Estimated by a model fitted to DFT

At the estimated r2SCAN+rVV10 level, VB(010) on a Ni3C(01-12) substrate shows an interface separation energy of 5.18 J m-2.

At the estimated r2SCAN+rVV10 level, Cs(110) on an Al(111) substrate shows an interface separation energy of 0.66 J m-2.

According to estimated r2SCAN+rVV10, Ir(111) on a Ta2C(01-11) substrate has an interface separation energy of 5.06 J m-2.

At the estimated r2SCAN+rVV10 level, Ba2ZnAs2(010) on a CuInSe2(110) substrate shows an interface separation energy of 0.7 J m-2.

At the estimated r2SCAN+rVV10 level, Hf5Al3N(10-10) on a cubic CdS(100) substrate (remark: this method failed a lab check: work of separation) shows an interface separation energy of 2.29 J m-2.

According to estimated r2SCAN+rVV10, I4/m Nb4N5(001) on Fm-3m PbSe(100) (remark: this method failed a lab check: work of separation) has an interface separation energy of 0.9 J m-2.

At the estimated r2SCAN+rVV10 level, SrZnO2(001) on a cubic GaN(111)A substrate shows an interface separation energy of 2.71 J m-2.

At the estimated r2SCAN+rVV10 level, a Ba(110)/TiO2(100) (rutile structure) stack (remark: this method failed a lab check: a work of adhesion's change between two substrates) shows a work of interfacial separation per unit area of 1.74 J m-2.

At the estimated r2SCAN+rVV10 level, MgI2(0001) on a Li3P(10-10) substrate shows an interface separation energy of 0.17 J m-2.

According to estimated r2SCAN+rVV10, Fe(110) on a CuScO2(10-10) substrate (remark: this method failed a lab check: work of separation) has an interface separation energy of 1.87 J m-2.

According to estimated r2SCAN+rVV10, Pd7Se4(110) on a CrB(111) substrate has an interface separation energy of 2.51 J m-2.

According to estimated r2SCAN+rVV10, Ni2Si(100) on a HfH2(101) substrate has an interface separation energy of 3.13 J m-2.

According to estimated r2SCAN+rVV10, NiB(111) on a Ti2GaC(0001) substrate has an interface separation energy of 4.96 J m-2.

According to estimated r2SCAN+rVV10, InGaSb2(001) [zincblende (100)] on a cubic PbTiO3(100) substrate has an interface separation energy of 0.78 J m-2.

According to estimated r2SCAN+rVV10, NdOBr(001) on a ZnAl2O4(100) substrate has an interface separation energy of 1.13 J m-2.

At the estimated r2SCAN+rVV10 level, P-3m1 HfTe2(0001) on C2/m Gd3BiO3(20-1) (remark: this method failed a lab check: work of separation) shows an interface separation energy of 0.8 J m-2.

According to estimated r2SCAN+rVV10, TaTe2(20-1) on a CuMnAs(100) substrate has an interface separation energy of 0.97 J m-2.

At the estimated r2SCAN+rVV10 level, Nd(0001) on a trigonal SiO2(10-11) substrate (remark: this method failed a lab check: work of separation) shows an interface separation energy of 2.54 J m-2.

At the estimated r2SCAN+rVV10 level, Ge(111) on a RbHoS2(0001) substrate shows an interface separation energy of 0.32 J m-2.

According to estimated r2SCAN+rVV10, FePt(100) on a LaN(100) substrate (remark: this method failed a lab check: work of separation) has an interface separation energy of 2.97 J m-2.

At the estimated r2SCAN+rVV10 level, ScPt(110) on a Hf(0001) substrate shows an interface separation energy of 3.38 J m-2.

According to estimated r2SCAN+rVV10, CsAgO(101) on a PtS(110) substrate has an interface separation energy of 1.02 J m-2.

According to estimated r2SCAN+rVV10, Pm-3m ZrRu(100) on P21/c La2SiO5(100) (remark: this method failed a lab check: work of separation) has an interface separation energy of 1.86 J m-2.

According to estimated r2SCAN+rVV10, MgPd(110) on a Mo2C(111) substrate has an interface separation energy of 2.91 J m-2.

According to estimated r2SCAN+rVV10, RuAl(111) on a Mg(0001) substrate has an interface separation energy of 3.35 J m-2.

According to estimated r2SCAN+rVV10, P-3m1 CaCd2P2(10-11) on R-3c Al2O3(11-23) has an interface separation energy of 1.28 J m-2.

According to estimated r2SCAN+rVV10, Au(100) on an Ag3PO4(100) substrate (remark: this method failed a lab check: work of separation) has an interface separation energy of 1.41 J m-2.

According to estimated r2SCAN+rVV10, an Al3Sc(111)/MoO2(100) (tugarinovite structure) stack (remark: this method has passed no lab check, and failed one on pairs that react) has a work of interfacial separation per unit area of 2.12 J m-2.

According to estimated r2SCAN+rVV10, P-3m1 Ta2C(0001) on P-31m Ta2N(10-10) has an interface separation energy of 4.82 J m-2.

According to estimated r2SCAN+rVV10, R-3m Y2C(0001) on I-42d CdGeAs2(100) (remark: this method failed a lab check: work of separation) has an interface separation energy of 2.4 J m-2.

At the estimated r2SCAN+rVV10 level, Pd(111) on a LiH(100) substrate (remark: this method failed a lab check: work of separation) shows an interface separation energy of 1.69 J m-2.

According to estimated r2SCAN+rVV10, Mo3Al2C(100) on a TiRe(100) substrate has an interface separation energy of 6.83 J m-2.